CeMg3K2Se6 in No. 12 by ML-r2SCAN + SOC -> spin splitting of the conduction band 0.0 meV
In12VTiAs3O32 in No. 127 by ML-r2SCAN + SOC -> spin splitting of the conduction band 0.0 meV
InNaK2Br6 in No. 14 by ML-r2SCAN + SOC -> spin splitting of the conduction band 0.0 meV
C10H8CsBrN2 in No. 15 by ML-r2SCAN + SOC -> spin splitting of the conduction band 0.0 meV
TaSn2Pb4AsO13 in No. 166 by ML-r2SCAN + SOC -> spin splitting of the conduction band 0.0 meV
Fe3Al2Cs6BSe12 in No. 5 by ML-r2SCAN + SOC -> spin splitting of the conduction band 0.7 meV
LaGa3B4O12 in No. 176 by ML-r2SCAN + SOC -> spin splitting of the conduction band 0.0 meV
Mg6K3CsTe8 in No. 6 by ML-r2SCAN + SOC -> spin splitting of the conduction band 0.0 meV